Neural-network predictions for possibly hypothetical materials (not first-principles results).

compound; space group; system; theory; electron affinity χ [eV]
NaAgO2 (sodium silver oxide); P2_1/c; (10-4)-oriented surface, from the bulk band edges; ML-DFT-r2SCAN; 4.05
SrNiF4 (strontium nickel fluoride); Cmc2_1; (110)-oriented surface, from the bulk band edges; ML-DFT-HSE06; 1.05
Mn2Cd2SeS3; C2; (100) surface, from the bulk band edges; ML-r2SCAN+rVV10; 4.61
Co3MnPO8; P4_122; (110)-oriented surface, from the bulk band edges; ML-DFT-HSE06; 4.95
Rb2CuF2Cl2; Cmce; (110) surface, from the bulk band edges; ML-DFT-HSE06; 3.46
ZnMn2O4; I-4; (110) surface, from the bulk band edges; ML-r2SCAN+rVV10; 4.33
BaAl2O4 (barium aluminum oxide); P4/nbm; (100)-oriented surface, from the bulk band edges; ML-DFT-HSE06; 0.76
MgZnBeS3 (magnesium zinc beryllium sulfide); R3m; (01-15)-oriented surface, from the bulk band edges; ML-DFT-HSE06; 2.68
Pd2SiO5; Imm2; (010)-oriented surface, from the bulk band edges; ML-DFT-HSE06; 6.16
SrAgScSe3 (strontium silver scandium selenide); P2_1/m; (103)-oriented surface, from the bulk band edges; ML-r2SCAN+rVV10; 3.66
FrBiMnCl6; P312; (0001) surface, from the bulk band edges; ML-r2SCAN+U+rVV10; 1.76
In2CS; I-42d; (110)-oriented surface, from the bulk band edges; ML-DFT-HSE06; 4.42